Estimates, from a fitted model

# ML-estimated elastic stiffness constant C44 [GPa]; ML-estimated indentation hardness [GPa]; ML-estimated enthalpy of formation from the elements [eV/atom]
TiCrGeC: 128, 4.2, -0.52
Rb₃Dy₂I₃Cl₆: 6.5, 0.74, -2.20
Cs₃FeCl₅: 5.8, 0.78, -1.95
YGe₄: 41.9, 3.2, -0.39
Fe₀.₀₆Ni₀.₉₄: 130, 1.4, -0.03
Li₂AlFe: 37.3, 1.5, -0.09
Ba₄Ta₃O₉: 64, 8, -3.04
DyAgS₂: 16.4, 1.6, -1.52
Fm-3m Ba0.75Zr0.25N0.935: 25.5, 4.5, -1.11
SnGeO₄ (#141): 86, 12, -1.95
MnPd2: 85, 3.3, -0.35
Al₁₆Cd₇Sc₆: 56, 3.3, -0.35
Tl3PS3: 7.7, 0.50, -0.39
Cs₁.₆Rb₀.₄: 1.39, 0.19, -0.07
CrCdWO₇: 18.5, 3.7, -1.80
La₀.₀₇Ce₀.₉₃O₁.₉: 60, 9, -3.80
Rb₃P₃(BSe₆)₂ (#189): 9.8, 1.5, -0.58
Mn₃Sn₁₀: 27.9, 1.7, -0.07
LaBrH: 16.6, 2.1, -1.52
LaCu: 17.0, 1.2, -0.15
Rh₃C: 76, 5.7, -0.01
Mn₃.₅₈Ge₀.₄₂: 97, 7.0, -0.11
HoRu₂B₂C (#139): 57, 9, -0.50
Ba₂.₉₄Sr₀.₀₆Fe₂Br₂O₅: 27.2, 2.9, -2.46